ML estimates:

We ran ML-r²SCAN on a neutral vacancy on the O sublattice in BiPd2O4 (No. 2) (in the oxygen-rich limit) and found that its defect formation energy is 2.09 eV.
We ran ML-r²SCAN on Sr5Ni4Zn (C2/m) and found that its shear modulus is 12.6 GPa.
When amorphous Si0.51Pb0.18Ti0.17Li0.14Ox is calculated with ML-r2SCAN+rVV10 (remark: a learned potential made the glass), the density is 3.80 g/cm³.
We ran ML-r²SCAN on LaCr (No. 62) and found that its energy of formation is 0.18 eV/atom.
When a neutral Ce vacancy in Ce2PbAt2 (P-3m1) (Ce-rich) is calculated with ML-r2SCAN+rVV10, the defect formation energy is 3.29 eV.
When a neutral vacancy on the Be sublattice in ordered CsBeAs0.5P0.5 (No. 8) (in the beryllium-rich limit) is calculated with ML-r²SCAN, the defect formation energy is 1.97 eV.
We ran ML-r2SCAN+rVV10 on amorphous silicon boron yttrium oxynitride (Si0.49B0.43Y0.08O1.062N0.455) (remark: a learned potential made the glass) and found that its Young's modulus is 84 GPa.
When Ba vacancy migration in Ba(IO3)2 (No. 186) (ion charge: 2, path: the easiest) is calculated with ML-r2SCAN on a learned potential's paths, the migration barrier is 1.47 eV.
When amorphous silicon aluminum zirconium oxynitride (Si0.58Al0.37Zr0.05O1.298N0.345) is calculated with ML-r2SCAN+rVV10 (remark: a learned potential made the glass), the Young's modulus is 125 GPa.
When La6CoZn2 (No. 189) is calculated with ML-r²SCAN, the predicted band gap is 0.00 eV.
When amorphous Lu0.57Ti0.38Si0.05Ox is calculated with ML-r2SCAN+rVV10 (remark: a learned potential made the glass), the formation energy is -3.59 eV/atom.
We ran ML-r2SCAN+rVV10 on the Au (111)–1L SnSe2 interface and found that its unrelaxed work of separation is 0.79 J/m².